# Properties predicted by machine learning (not simulated directly)

Calculations on amorphous Hf–Sb–Te (31 at.% Hf, 38 at.% Sb and 31 at.% Te) with ML-r²SCAN+rVV10 (remark: a learned potential made the glass) yield an elastic modulus of 45.0 GPa.
With ML-HSE06 + SOC, we obtain for the AlAs/Hg₀.₃₇₅Mg₀.₆₂₅S₀.₅₆₂₅Se₀.₄₃₇₅ interface grown on GaAs(001) (remark: this method failed a lab check) a VBO (AlAs − Hg₀.₃₇₅Mg₀.₆₂₅S₀.₅₆₂₅Se₀.₄₃₇₅) of 0.77 eV.
With ML-r²SCAN, we obtain for Ba2AgAu (P21/m) a formation enthalpy of -0.52 eV per atom.
Calculations on an aluminum-on-magnesium substitution (Al_Mg) in magnesium zinc oxide (Mg₂ZnO₃) (#36) with ML-HSE06 (remark: further charges may be stable) yield a charge-state transition level (+1/0) referenced to the VBM of 4.26 eV.
With ML-r²SCAN, we obtain for the (101) surface of La-Pt-Al compound LaPt₂Al₂ (#129) a work function φ of 3.07 eV.
Calculations on gallium iron germanide (GaFe₆Ge₆) (#191) with ML-r²SCAN yield an estimated energy gap of 0.00 eV.
With ML-r²SCAN, we obtain for the (001) surface of Co3AlB4 (Pmmm) a r²SCAN adsorption energy of H of -0.37 eV.
Calculations on ordered Ti₅Al₀.₇₅Ga₀.₂₅N₄ (#1) with ML-r²SCAN yield a formation enthalpy of -1.65 eV per atom.
With ML-r²SCAN+rVV10 with HSE06 band edges, we obtain for cubic HfO₂(110) grown on cubic GaN(110) a VBO (HfO₂ − GaN) of -1.31 eV.
With ML-r²SCAN, we obtain for the (001) surface of cesium palladium oxide (CsPd₃O₆) (#12) a r²SCAN adsorption energy of H of -0.78 eV.
With ML-r²SCAN with hybrid band edges, we obtain for the a-Si₀.₉Ti₀.₁O₁.₂₂N₀.₅₂/4H-SiC interface (remark: a learned potential made the glass; this method failed a lab check) a conduction-band offset ΔEc (Si₀.₉Ti₀.₁O₁.₂₂N₀.₅₂ relative to 4H-SiC) of 1.50 eV.
With ML-r²SCAN+rVV10, we obtain for amorphous Y₀.₃₉Hf₀.₃₄Sc₀.₂Al₀.₀₇Ox (remark: a learned potential made the glass) a mass density (ρ) of 6.40 g/cc.
Calculations on ZnPt(AsO₄)₂ (#12) with ML-r²SCAN (remark: without LO-TO splitting) yield a maximum zone-center phonon frequency (no LO-TO splitting) of 926 cm-1.
With ML-r²SCAN and r²SCAN+rVV10, we obtain for Lu₂P₃Br (#15) an ion-clamped dielectric constant of 9.4.
Calculations on ordered YbNi₂As₁.₅P₀.₅ (#115) with ML-HSE06 yield an estimated energy gap of 0.00 eV.
With ML-r²SCAN, we obtain for FrZrSn21F53 (R-3m) an ion-clamped dielectric constant of 2.97.